ZrGeTe₄(010) on a rhombohedral LaAlO₃(01-12) substrate, coincidence cell 3 by ML-r2SCAN+rVV10 (remark: this method failed a lab check) => ideal work of separation 0.67 J m⁻²
Sr2Ca5 [C2/c], (110) surface by ML-DFT-r2SCAN => work function Φ 2.70 eV
I4/mcm KN3(001) on P-3m1 SrMg2Sb2(10-11) by ML-r2SCAN+rVV10 with HSE06 band edges => Ev(KN₃) - Ev(SrMg₂Sb₂) -3.37 eV
film of ZnAl₂Te₄(001) on CdZnTe₂(100) [zincblende (110)] by ML-r2SCAN+rVV10 with HSE06 band edges => Ev(ZnAl₂Te₄) - Ev(CdZnTe₂) -0.13 eV